A fitted model's guesses for materials that may not exist

[ML-r2SCAN] Mo2Ni9Zn in #123, neutral nickel-site vacancy (V_{Ni}), in the nickel-rich limit: change in net magnetisation = -0.04 μB
[ML-r2SCAN with HSE06 band edges] MgHgSe2 in #160, lanthanum-on-mercury substitution (La_{Hg}), under the most favorable growth conditions for the defect (remark: further charges may be stable): E_f(q = +1, EF = E_VBM) = 0.47 eV